Neural-network predictions for materials that may not exist (not first-principles results):

Q: What does ML-r2SCAN+rVV10 give for Mg(0001)/Mo-ended Mo3Si(110) (A15 structure) (remark: this method failed a lab check)?
A: The work of separation is 2.70 J/m².

Task: estimate the ML-r2SCAN+rVV10 result for Li(110)/LiYF4(112) (scheelite structure) (remark: this method failed a lab check).
Answer: work of separation 0.56 J/m²

Q: What does ML-r2SCAN+rVV10 give for TiN(001)/RuB2(110) (ruthenium diboride structure) (remark: this method failed a lab check)?
A: The work of separation is 2.12 J/m².

Q: What does ML-r2SCAN+rVV10 give for Ag(111)/TaSi2(11−21) (C40 structure) (remark: this method failed a lab check)?
A: The work of separation is 2.23 J/m².

Q: What does ML-r2SCAN+rVV10 give for Ag(001) on TiN(110) (rock salt structure) (remark: this method failed a lab check)?
A: The work of separation is 1.98 J/m².

Q: What does ML-r2SCAN+rVV10 give for Tl(0001)/Pd2Si(10−11) (Fe2P structure) (remark: this method failed a lab check)?
A: The work of separation is 1.56 J/m².

Task: estimate the ML-r2SCAN+rVV10 result for TiN(001)/Ta2O5(100) (B-type pentoxide structure) (remark: this method failed a lab check).
Answer: work of separation 1.09 J/m²

Q: What does ML-r2SCAN+rVV10 give for Ni(111)/Ta3N5(110) (pseudobrookite structure) (remark: this method failed a lab check)?
A: The work of separation is 2.16 J/m².